Learned estimates of DFT results for materials that may not exist:

ML-r²SCAN run on Ba4Sr4ZnPt6Au (space group No. 25) finished: room-temperature resistivity = 28.7 μΩ-cm
ML-r²SCAN run on Th2IrCd (space group Fm-3m) finished: shear elastic modulus = 22.9 GPa
ML-r²SCAN run on MgEr contact to Si(001) finished: interface energy = -0.64 J/m^2
ML-r²SCAN run on YAu6Si4 (space group No. 187) finished: E_form = -0.23 eV atom⁻¹